Surrogate-model predictions

We ran estimated HSE06 on a complex of a fluorine atom occupying a sulfur site and zinc at a molybdenum site in 2H-MoS2 (P63/mmc) and found that its binding energy at E_F = the conduction band's bottom is 1.18 eV.
When Sn_int carrying total charge 0 in WSe2 (P63/mmc) (bulk 2H) is calculated with estimated r2SCAN, the migration energy is 1.14 eV.
When the 1NN complex of the Ag-on-Ge substitution with one K atom in place of a host Si atom in SiGe, ordered as zinc blende (the real alloy is random) is calculated with ML-predicted HSE06, the complex binding energy, Ag_Ge(-1) + K_Si(-1) → Ag_Ge–K_Si(-2) is 1.22 eV.
When K at an interstitial site adjacent to the Ca-on-Zr substitution in HfZrO4 (Pc) (an ordered alloy) is calculated with ML-HSE06 (remark: shallow levels aren't counted), the position of the -1/-3 level above the VBM is 5.54 eV.
We ran ML-estimated HSE06 on the C_O-V_In pair in bixbyite In2O3 (Ia-3) (remark: shallow levels aren't counted) and found that its +5/+3 thermodynamic level below the CBM is 1.28 eV.
We ran ML-r2SCAN on Cd_Ga + V_Ga complex carrying total charge -4 in Ga2O3 (C2/m) (β-phase) and found that its rate-limiting migration barrier is 1.97 eV.
We ran ML-HSE06 on the Zn interstitial with charge +3 in TiO2 (anatase) and found that its diffusion barrier is 0.99 eV.
We ran surrogate HSE06 on one Co atom in an interstitial position adjacent to the Fe interstitial in monoclinic HfO2 and found that its binding energy of the complex formed via Co_i(-1) + Fe_i(-1) → Co_i–Fe_i(-2) is 0.47 eV.
We ran estimated HSE06 on Si replacing an As atom beside K at a Ga site in zinc-blende GaAs and found that its binding energy (positive if they attract) (K_Ga(-2) + Si_As(-1) → K_Ga–Si_As(-3)) is -0.92 eV.
We ran ML-HSE06 on a complex of the N interstitial and Mn at a site normally held by Al at nearest-neighbour separation in wurtzite AlN (P63mc) and found that its defect-pair binding energy for Mn_Al(0) + N_i(0) → Mn_Al–N_i(0) is 1.7 eV.
When a Ta atom occupying an Y site paired with an O vacancy in cubic Y2O3 (Ia-3) is calculated with ML-estimated HSE06, the binding energy (positive if they attract) (Ta_Y(+1) + v_O(0) → Ta_Y–v_O(+1)) is 0.51 eV.
When the first-neighbour pair formed by the Ga-on-Al substitution and a single N interstitial in α-Al2O3 is calculated with ML-predicted HSE06 (remark: shallow levels aren't counted), the E(+2/+1) − E_VBM is 1.55 eV.